All values below are estimates from a machine-learned model of what the named method would give, not calculations or measurements. Some random noise has been added.

For the binding energy (positive if they attract) (between neutral defects) for the complex formed by a zirconium atom occupying a germanium lattice site and a nickel atom occupying a silicon lattice site in zinc-blende Si₀.₅Ge₀.₅ (ordered alloy), the ML-HSE06 value is about 1.88 eV.
The value we adopt for the ML-HSE06 pair binding energy (positive means attraction) for neutral defects of Pt on Ge's site next to interstitial Zn in zinc-blende SiGe (F-43m, an ordered alloy) is 1.9 eV.
According to ML-HSE06, the binding energy Eb (energy released on pairing) for neutral pair from neutral constituents for a tantalum–platinum defect pair (Ta_Si–Ptᵢ) in zincblende Si₀.₅Ge₀.₅ (F4̄3m, chemically ordered alloy) equals about 1.25 eV.
For the segregation energy (final minus initial energy as the dopant leaves the semiconductor interior for the best interface site) of the Bi-on-Si substitution at the Si(110) face beneath a layer of Ti$_3$Cu$_4$ (remark: an idealized interface), ML-r²SCAN yields -1.9 eV.
In the ML-r²SCAN description of the S_Ge substitutional defect at the interface that Ge(111) forms with Zr$_5$Ge$_3$ (remark: an idealized interface), the best-site segregation energy is -3.9 eV.
According to ML-r²SCAN, the segregation energy (negative when the best interface site is more stable than a site inside the semiconductor) for an extra W atom between lattice sites at the Si(001) face beneath a layer of Cr (remark: an idealized interface) equals -3.1 eV.
ML-HSE06 binding energy E_b for neutral defects (> 0 is attractive) for In on Ge's site next to interstitial Li in diamond-cubic Ge (Fd-3m): 1.1 eV.
The pair binding energy for neutral defects (positive = bound) for the (Crᵢ–Feᵢ) defect complex in zinc-blende Si₀.₅Ge₀.₅ (ordered alloy structure), according to ML-HSE06, is about 1.1 eV.
Within the ML-r²SCAN approximation, the work of adhesion (energy per area to part the interface into relaxed surfaces, leaving the impurity where the energy is lower) for Pb(001) bonded to TiO2-terminated SrTiO$_3$(001) with a sheet density of 1.3e15 B atoms per cm² in between (remark: not checked against measurements) takes the value 1.23 J m-2.
The table lists the ML-HSE06 binding energy of the complex (positive if bound) for neutral pair from neutral constituents for a pair made of a Ca dopant on a Ge site and a vanadium dopant on a Si site in zinc blende SiGe (an ordered alloy) as 3.0 eV.
The short answer is that the ML-HSE06 binding energy of the complex for neutral defects (isolated defects minus complex) for a C–Hf defect pair (C_{Y}–Hfᵢ) in cubic yttrium(III) oxide is 6.1 eV.
For reference, the ML-HSE06 E_b for neutral pair from neutral constituents (positive means attraction) for C on O's site next to interstitial Cr in Cu2O (Pn-3m) is about 3.4 eV.
Modelling TiN(001) coated with Ag(111), with 1/3 ML of C at the boundary (remark: not checked against measurements) with ML-r²SCAN, one finds that the work of separation after relaxation is 1.0 J m-2.
If you need the incremental interstitial binding energy for the complex formed when Mo at an interstitial site joins a vacancy with three Mg on neighbouring lattice sites in diamond-cubic Ge (remark: all defects neutral), ML-HSE06 gives about 2.2 eV.
We consider the (Zr_i + As_Si) complex in diamond cubic Si, for which the ML-HSE06 E_bind (energy cost of separating the pair) for neutral defects is 0.32 eV.
The dopant segregation energy (best interface site relative to the semiconductor interior, negative if the interface is preferred) obtained with ML-r²SCAN for one Zn atom in an interstitial position at the plane of contact between Pd (fcc) and Si(001) (remark: an idealized interface) is -2.6 eV.
